Rough figures, taken from calculations and perturbed at random

polar orthorhombic HfO<sub>2</sub> [Pca2<sub>1</sub>, #29], Hf-site Si paired with Hf-site Zr
functional: approximate HSE06
transition level ε(-/2-) measured from the VBM: 5.26 eV